These calculated values have been blurred a little, so none is exact

Crystal & Case & Method & Binding energy of the pair in charge state -2 [eV] \\
\hline
ferroelectric orthorhombic HfO2 & one Al atom in place of a host Hf atom and a single Sc atom replacing Hf side by side & approximate HSE06 & -0.08 \\